# Approximate values from a learned model for known or invented materials

Formula; Theory; Remark; VBO (β-Al0.5Ga1.5O3 − β-Lu2O3) [eV]
β-(AlxGa1−x)2O3 (x = 0.25)/β-Lu2O3 heterostructure, (−201) orientation, at the in-plane lattice constant of β-Ga2O3; an ML model of a dielectric-dependent hybrid + SOC; this method failed a lab check; -0.67